These calculated values have been blurred a little, so none is exact.

Property: energy barrier for three-dimensional migration; system: H_i diffusion in Ni; approximate r2SCAN value: about 0.6 eV.
When Mn in place of Al or In at the interface of In0.5Al0.5As on InP(001) (1.43×10¹⁴ per cm²) is treated with approximate HSE06, the E_seg (relative to bulk InP) is 0.01 eV.
Next is Si migration by the vacancy mechanism in HfO2 (P21/c, monoclinic, on Hf's site, paired with a vacancy of Hf, charge -4), where approximate r2SCAN puts the migration energy (E_m) parallel to [1 -1 -1] at 5.24 eV.
The approximate HSE06 functional places the E_b (positive if bound) for neutral pair from neutral constituents for a Ge–La defect pair (GeZr–LaZr) in monoclinic ZrO2 (No. 14) at 1.0 eV.
For Al migration by the vacancy mechanism in SiC (F-43m, 3C, on Si's site, paired with a vacancy of Si, charge -1) (remark: The program warned of excitonic_instability at the lowest form or on the highest hop, so an electronic state may not be the lowest; At the highest saddle the closed shell isn't the lowest electronic state; If the spin changes on the way, to 2 unpaired electrons, the barrier in r2SCAN could be as low as 4.79 eV; If the spin changes on the way, to 2 unpaired electrons, the barrier in HSE06 could be as low as 5.42 eV), approximate r2SCAN gives the energy barrier for three-dimensional migration as about 5.6 eV.
What does approximate r2SCAN give for the unrelaxed interfacial separation energy per unit area of a-HfSiO4 covered by crystalline ZrAlC2 (remark: a learned potential made the glass)? 2.76 J m⁻².
The E_b (positive if bound) for Na_Zn′ + Na_Zn′ + h⁺ ⇌ (Na_Zn–Na_Zn)′ obtained with approximate HSE06 for Na on Zn's site next to Na on Zn's site in wurtzite ZnO (P63mc) (remark: a level of Na_Zn may be missing) is about 0.25 eV.
Question: For a Ta–vacancy defect pair (TaMo–VMo) in 2H-MoS2 (remark: Ta_Mo–v_Mo(-3) may not be converged; v_Mo(-3) may not be converged), what is the E_b (positive if bound) for Fermi energy at the conduction band edge in approximate HSE06? Answer: about -0.75 eV.
We report the approximate r2SCAN dopant energy in bulk Si relative to bulk Si0.75Ge0.25 for substitutional Be on Ge or Si sites at the Si/Si0.75Ge0.25(001) heterointerface (1.66·10¹⁴ at./cm²) (remark: the alloy is an ordered stand-in) as about 0.27 eV.
For a system consisting of a Si3Ge (110) (P-4m2) [diamond structure (100)]/bismuth triiodide (0001) (R-3) heterostructure, the approximate r²SCAN+rVV10 with HSE06 band edges VBM of the film relative to the substrate is 1.45 eV.
The predicted E_b (positive if bound) for Sr_Hf′′ + Ta_Hf′ ⇌ (Sr_Hf–Ta_Hf)′′′ for a Sr–Ta defect pair (SrHf–TaHf) in HfZrO4 (No. 7, atomically ordered alloy), using approximate HSE06, is -0.25 eV.
The approximate HSE06 + spin-orbit coupling result for the VBM of the first layer relative to the second layer of In0.1875Al0.625Ga0.1875As/InP on InP(001) is 0.2 eV.
Property: strongest segregation energy; system: F in Ni at 700 K; approximate r2SCAN value: about -1.66 eV.
The predicted metastable transition level ε(0/+) measured down from the CBM for P at the Si position (PSi) in sinoite (Si2N2O), using approximate HSE06, is about 1.2 eV.
This section concerns B migration by the vacancy mechanism in GaAs (F-43m, zinc-blende, on Ga's site, paired with a vacancy of Ga, charge -3), whose peak energy of the highest guest-atom jump in approximate r2SCAN is 2.70 eV.
Using approximate r2SCAN, we find that the activation energy of the diffusion coefficient for Cu migration by the vacancy mechanism in Al (Fm-3m, fcc, on Al's site, paired with a vacancy of Al) is 1.7 eV.
According to approximate r2SCAN, the minimum computed energy of the pair at 4.34 Å relative to the pair at its shortest separation (total charge 0) for a F–N defect pair (FO–NO) in corundum (Al2O3) equals 0.35 eV.
For a system consisting of H_i diffusion in bixbyite Y2O3 (q = +1), the approximate HSE06 energy barrier for three-dimensional migration is about 0.78 eV.
